{"compound": "Mg12CuGe2BSe2S16", "space_group": "P-1", "method": "ML-DFT-r2SCAN", "r2SCAN-calculated ε_inf": 5.11}
{"compound": "Sr2Cu3O4Br2", "space_group": "No. 139", "method": "ML-PBEsol+U", "electronic dielectric constant": 5.06}
{"compound": "AuAlCr4S8", "space_group": "No. 216", "method": "ML-r²SCAN and HSE06", "electronic dielectric constant": 8.4}
{"compound": "KCoF3", "space_group": "No. 221", "method": "ML-DFT-HSE06", "electronic dielectric constant": 2.26}